Surrogate-model predictions for materials that may not exist (not first-principles results).

compound  symmetry  theory  E [GPa]
Hg3Ga2Se6  R3  ML-r2SCAN+rVV10  40.3
C3H7NbRh2O2S  P-1  ML-r2SCAN+rVV10  30.1
Ag₂MgCoO₄ (silver magnesium cobalt oxide)  P2/m  ML-r2SCAN+U  134
Fe8O3N5  R-3m  ML-r2SCAN  241